Estimated by a model fitted to DFT

{"compound": "Dy(0001) (P6₃/mmc)/Tm₂O₂S(01-11) (P-3m1)", "method": "ML-estimated r²SCAN+rVV10", "remark": "this method failed a lab check: work of separation", "work of separation per unit area [J m⁻²]": 2.09}
{"compound": "VN(100) (Fm-3m)/RbSmS₂(0001) (R-3m)", "method": "ML-estimated r²SCAN+rVV10", "remark": "this method failed a lab check: work of separation", "work of separation per unit area [J m⁻²]": 0.23}
{"compound": "ScPt₃(110) (Pm-3m)/TaSi₂(10-10) (P6₄22)", "method": "ML-estimated r²SCAN+rVV10", "work of separation per unit area [J m⁻²]": 5.05}
{"compound": "Cu(001) on X1 oxyorthosilicate-type La₂SiO₅(−101)", "method": "ML-estimated r²SCAN+rVV10", "remark": "this method failed a lab check: a work of adhesion's change between two substrates", "interface separation energy [J m⁻²]": 1.01}